These calculated values have been blurred a little, so none is exact.

For the oxygen vacancy next to tin on the silicon site in quartz (silicon(IV) oxide) (P3221) (remark: the host may rearrange around Sn_Si–v_O(-2)), approximate r²SCAN gives the complex binding energy for (Sn_{Si}–V_{O}) (q = -2) from Sn_{Si} (q = -1) + V_{O} (q = -1) (isolated defects minus complex) as 2.9 eV.
We report the approximate HSE transition level ε(-/2-) measured down from the CBM for titanium on the hafnium site next to silicon on the hafnium site in polar orthorhombic hafnium(IV) oxide (Pca21) as 0.55 eV.
For vacancy-mediated manganese diffusion on the nickel sublattice in fluorite-type nickel disilicide (Fm-3m) (remark: The final single points moved r2SCAN's barrier by +0.35 eV, so it depends on the k-points, or on which electronic state a run finds; In r2SCAN the search met a form with two or more host atoms on other elements' sites, 1.5 eV under the path's top; The r2SCAN search in 96 sites also met a path whose top is at only about 3.0 eV), the approximate r²SCAN three-dimensional migration energy is 3.4 eV.
The approximate r²SCAN energy at the In site in bulk In0.5Ga0.5P relative to the main interface site for substitutional Ge on the Al, Ga or In site at the In0.5Al0.5P/In0.5Ga0.5P(001) heterointerface (1.55·10¹⁴ at./cm²) is about -0.1 eV.
The predicted interface segregation energy with respect to a bulk-like site in Si0.5Ge0.5 for substitutional Be on Ge or Si sites at the Si0.5Ge0.5/Si(111) interface (0.65·10¹⁴ at./cm²) (remark: the alloy is an ordered stand-in), using approximate r²SCAN, is about 0.10 eV.
